Predictions of a model fitted to DFT for possibly hypothetical materials:

crystal  method  Schottky barrier Φn [eV]
In(101)–YF₃(111) (β-YF3 type) interface  ML-r2SCAN+rVV10 with HSE06 band edges  3.81
Bi(0001) on ZnTiO3(0001) (ilmenite structure)  ML-r2SCAN+rVV10 with HSE06 band edges  2.25
Ga(010)–PbWO₄(101) (scheelite type) interface  ML-r2SCAN+rVV10 with HSE06 band edges  1.80
Pb(111)–C(111) (diamond structure) interface  ML-r2SCAN+rVV10 with HSE06 band edges  3.77
CuAu(101) on SiO2(111) (α-cristobalite structure)  ML-r2SCAN+rVV10 with HSE06 band edges  5.07
Ir(111)–AlPO₄(10−12) (berlinite type) interface  ML-r2SCAN+rVV10 with HSE06 band edges  3.35
Bi(0001)–CaCO₃(10−14) (calcite type) interface  ML-r2SCAN+rVV10 with HSE06 band edges  3.75
Sn(100) on Zr-ended SrZrO3(010) (orthorhombic perovskite structure)  ML-r2SCAN+rVV10 with HSE06 band edges  1.74
Os(0001)–BaWO₄(101) (scheelite type) interface  ML-r2SCAN+rVV10 with HSE06 band edges  2.52
Pt(111)–Li₃PO₄(010) (lithiophosphate type) interface  ML-r2SCAN+rVV10 with HSE06 band edges  5.10
Sc(0001)–YF₃(001) (β-YF3 type) interface  ML-r2SCAN+rVV10 with HSE06 band edges  2.70
CuAu(101)–Sc₂Si₂O₇(110) (thortveitite type) interface  ML-r2SCAN+rVV10 with HSE06 band edges  2.22
Au(111)–Hf-terminated SrHfO₃(010) (orthorhombic perovskite type) interface  ML-r2SCAN+rVV10 with HSE06 band edges  3.30
Re(0001) on SnO2(100) (rutile structure)  ML-r2SCAN+rVV10 with HSE06 band edges  -0.19
Cd(0001)–MgF₂(101) (rutile type) interface  ML-r2SCAN+rVV10 with HSE06 band edges  2.63
Al₃Sc(111)–NaCl(001) (rock salt type) interface  ML-r2SCAN+rVV10 with HSE06 band edges  2.80